ML-r2SCAN+rVV10 predicts that the Cr(110)/PtTe<sub>2</sub> monolayer junction has an unrelaxed work of separation W<sub>sep</sub> of 2.00 J/m2.
ML-HSE predicts that N on O's site in RbOH in Pnma (remark: further charges may be stable) has an acceptor ionization energy (0/-1) of 3.58 eV.
ML-r²SCAN predicts that the V<sub>Nb</sub>[0] defect in ScPd<sub>2</sub>Nb in Fm-3m (at the Nb-rich extreme) has a formation enthalpy of 0.85 eV.
ML-r2SCAN with hybrid band edges, after melting in r2SCAN gives a-Al<sub>0.6</sub>Si<sub>0.4</sub>O<sub>1.7</sub> on a WSe<sub>2</sub> monolayer substrate (remark: this method failed a lab check) a conduction band offset (CBO, Al<sub>0.6</sub>Si<sub>0.4</sub>O<sub>1.7</sub> minus WSe<sub>2</sub>) of 1.60 eV.
ML-r2SCAN+rVV10 gives Pm-3m TmTl(100) on top of R-3m Bi<sub>2</sub>GeTe<sub>4</sub>(0001) (remark: this method failed a lab check) a work of separation per unit area of 2.47 J/m2.
ML-r²SCAN predicts that amorphous silicon magnesium scandium oxide (Si<sub>0.56</sub>Mg<sub>0.32</sub>Sc<sub>0.12</sub>O<sub>1.62</sub>) (remark: a learned potential made the glass) has a predicted band gap (tail states included) of 4.34 eV.
ML-HSE06 with spin–orbit coupling gives the InGaP (87.5% In)–Hg<sub>0.1875</sub>Mg<sub>0.8125</sub>S<sub>0.75</sub>Se<sub>0.25</sub> heterointerface grown on InP(110) (remark: this method failed a lab check) a CBM of Hg<sub>0.1875</sub>Mg<sub>0.8125</sub>S<sub>0.75</sub>Se<sub>0.25</sub> relative to In<sub>0.875</sub>Ga<sub>0.125</sub>P of 0.21 eV.
ML-HSE predicts that C<sub>16</sub>H<sub>15</sub>S<sub>3</sub>O in P-1 has a predicted energy band gap of 1.57 eV.
ML-HSE06 with spin–orbit coupling predicts that In0.5625Al0.4375P/AlAs0.5P0.5 on AlAs(110) (remark: this method failed a lab check) has a CBM of AlAs<sub>0.5</sub>P<sub>0.5</sub> relative to In<sub>0.5625</sub>Al<sub>0.4375</sub>P of -0.17 eV.
ML-r²SCAN predicts that Mg<sub>3</sub>NiNb<sub>2</sub>O<sub>9</sub> in P321 has a shear modulus of elasticity of 82 GPa.
ML-r²SCAN predicts that the (001) surface of AuIn3Te5 in P21 has an IP of 5.42 eV.
ML-r2SCAN+rVV10 gives amorphous Hf-Ge-Al-O (cation ratio Hf:Ge:Al = 80:12:8) (remark: a learned potential made the glass) a formation energy of -3.45 eV atom⁻¹.
ML-r²SCAN gives LaZn<sub>5</sub>/β-Ga<sub>2</sub>O<sub>3</sub>(100) an interfacial energy γ of -1.61 J/m2.
ML-HSE06 with spin–orbit coupling predicts that AlSb/In0.6875Al0.3125P on InP(001) (remark: this method failed a lab check) has a CBM of In<sub>0.6875</sub>Al<sub>0.3125</sub>P relative to AlSb of -0.17 eV.
ML-r²SCAN predicts that Ta4V5Cr3 in P-6m2 has an unscreened plasma frequency of 2.79 eV.
ML-GGA-PBEsol gives the (110) surface of Li12ErZn12In4Ge16 in I-43m a specific surface energy of 0.68 J/m2.
ML-r²SCAN gives YH<sub>3</sub>(111) surface in Pnnm a specific surface energy of 0.83 J/m2.
ML-r2SCAN+rVV10 with HSE06 band edges gives I-42m Ag<sub>2</sub>BaGeS<sub>4</sub>(100) grown on P6<sub>3</sub>mc CdSe(10-10) a VBM of Ag<sub>2</sub>BaGeS<sub>4</sub> relative to CdSe of 0.72 eV.
ML-GGA-PBEsol predicts that Ag<sub>8</sub>Sn in I4/mmm has a shear modulus of elasticity of 27.8 GPa.
ML-r2SCAN+rVV10 with HSE06 band edges gives the Se<sub>i</sub> defect in YPSe<sub>3</sub>Te in P-1 (remark: further charges may be stable) a donor level (+1/0) above E<sub>v</sub> of 0.48 eV.
ML-r2SCAN with hybrid band edges gives amorphous Zr0.8La0.2O1.9 on Si3Ge (remark: a learned potential made the glass; this method failed a lab check) a conduction band offset (CBO, Zr<sub>0.8</sub>La<sub>0.2</sub>O<sub>1.9</sub> minus Si<sub>3</sub>Ge) of 1.59 eV.
ML-r2SCAN+rVV10 predicts that the (121) surface of Y5GeS4 in I4/m has a specific surface energy of 0.91 J/m2.
ML-r²SCAN predicts that KBeAgC<sub>3</sub>N<sub>4</sub> in P-31c has a m<sub>h</sub>* of 1.88 mₑ.
ML-HSE gives C<sub>4</sub>H<sub>10</sub>K<sub>2</sub>O<sub>12</sub>P<sub>4</sub>Zn<sub>2</sub> in P-1 a high-frequency dielectric constant ε<sub>∞</sub> of 2.42.